Surrogate-model predictions

Within ML-HSE06, the complex formed by a Ca substitutional on Si and interstitial Cu in α-quartz silica is found to have a binding energy E_b for (Ca_{Si}–Cu_{i}) (q = -3) formed from Ca_{Si} (q = -2) + Cu_{i} (q = -1) (positive if bound) of -0.25 eV.